# A fitted model's guesses (not calculations)

Crystal; Functional; Remark; Equilibrium wetting angle θeq [deg]
Ta(110)/PtCoO₂(112̄0) (delafossite structure) interface; ML-r2SCAN+rVV10; this method failed a lab check; 55
Sc(0001)/PtCoO₂(112̄0) (delafossite structure) interface; ML-r2SCAN+rVV10; this method failed a lab check; 0